Estimates for ideal, clean interfaces

ML-predicted r2SCAN+rVV10 predicts that R-3m Sb(0001) on F-43m BP(111)B (remark: this method failed a lab check: work of separation) has a separation work of 0.63 J/m2.